Surrogate-model predictions

At the ML-estimated r²SCAN+rVV10 level, Zr5Te4(110) [I4/m]/TiSi2(111) [Fddd] shows an ideal work of separation of 1.1 J/m^2. At the ML-estimated r²SCAN+rVV10 level, Pnma Ni2Si(001) on P63/mmc Ru(0001) shows an ideal work of separation of 4.6 J/m^2. At the ML-estimated r²SCAN+rVV10 level, Cu(001) bonded to YF3(001) (remark: this method failed a lab check: a work of adhesion's change between two substrates) shows an ideal work of separation of 0.7 J/m^2. At the ML-estimated r²SCAN+rVV10 level, BaCu2O2(001) [I41/amd]/BaMoO4(001) [I41/a] shows an ideal work of separation of 0.9 J/m^2. At the ML-estimated r²SCAN+rVV10 level, Tl(10-11) [P63/mmc]/BeSiN2(010) [Pna21] (remark: this method failed a lab check: work of separation) shows an ideal work of separation of 0.8 J/m^2. At the ML-estimated r²SCAN+rVV10 level, Ir4Si5(001) [P21/m]/KLaS2(0001) [R-3m] (remark: this method failed a lab check: work of separation) shows an ideal work of separation of 0.4 J/m^2. According to ML-estimated r²SCAN+rVV10, Y(0001) bonded to N-terminated MoN(11−20) (remark: this method has passed no lab check, and failed one on pairs that react) has an ideal work of separation of 3.7 J/m^2. According to ML-estimated r²SCAN+rVV10, P42/nmc Nb4O5(201) on Fm-3m NiSi2(111) has an ideal work of separation of 1.7 J/m^2. At the ML-estimated r²SCAN+rVV10 level, P-3m1 CaMg2N2(0001) on P4/n SrBr2(100) shows an ideal work of separation of 0.5 J/m^2. According to ML-estimated r²SCAN+rVV10, HfW2(100) [Fd-3m]/V8N(110) [P42/mnm] has an ideal work of separation of 4.9 J/m^2. At the ML-estimated r²SCAN+rVV10 level, YNi2(100) [Fd-3m]/CaMgC2O6(10-14) [R-3] (remark: this method failed a lab check: work of separation) shows an ideal work of separation of 0.9 J/m^2. At the ML-estimated r²SCAN+rVV10 level, FePd(001) [P4/mmm]/ZrB12(100) [Fm-3m] shows an ideal work of separation of 5.6 J/m^2.